Machine-learning estimates for real and hypothetical materials (not first-principles results):

Formula  Symmetry  Theory  Polaron mass for holes [m_0]
MgZnSn2As4  #121  ML-r2SCAN meta-GGA  0.324
C16H19NO2S  #2  ML-r2SCAN meta-GGA  10.4
K10O3I4  #139  ML-r2SCAN meta-GGA  6.6
Y(SeO4)F  #12  ML-r2SCAN meta-GGA  18.0
LuOsH5  #63  ML-r2SCAN meta-GGA  2.19
MgCd2ZnS4  #82  ML-r2SCAN+rVV10 and r2SCAN  1.23
Sr3CoScO6  I-42m  ML-r2SCAN+U  8.0
TaOAt2  #12  ML-r2SCAN+rVV10 and r2SCAN  1.82
ordered Mg0.2Cd0.8O  #119  ML-r2SCAN+rVV10 and r2SCAN  2.64
CaReH9  #194  ML-r2SCAN meta-GGA  1.95
Y2CoSbO7  #74  ML-r2SCAN meta-GGA  3.65
CsLaMgTe3  Cmcm  ML-r2SCAN+rVV10 and r2SCAN  1.48
AlHTe  C2/m  ML-r2SCAN+rVV10 and r2SCAN  0.87
LiZrNiAl  F-43m  ML-r2SCAN meta-GGA  1.07
TlLaZnTe3  #63  ML-r2SCAN+rVV10 and r2SCAN  0.75
LaSF  #194  ML-r2SCAN meta-GGA  1.99
ordered Ti0.5Hf0.5O2  #136  ML-r2SCAN meta-GGA  3.8
ordered CdTe0.75S0.25  #160  ML-r2SCAN+rVV10 and r2SCAN  0.67
MgAs2S4  #12  ML-r2SCAN+rVV10 and r2SCAN  1.17
BaYAsS  #160  ML-r2SCAN+rVV10 and r2SCAN  0.66
TlYGeS4  P21  ML-r2SCAN+rVV10 and r2SCAN  1.65
Ra2NBr  R-3m  ML-r2SCAN+rVV10 and r2SCAN  4.5
SiGePt2O8  #9  ML-r2SCAN meta-GGA  4.4
SbS2  #5  ML-r2SCAN+rVV10 and r2SCAN  0.67